Estimated by a model fitted to DFT

Within surrogate r2SCAN+rVV10, the WC(10-10)/V3S(110) interface is found to have a W_sep of 4.5 J m⁻². Within surrogate r2SCAN+rVV10, the bcc W(110)/Nb2Se(001) interface is found to have a W_sep of 2.52 J m⁻².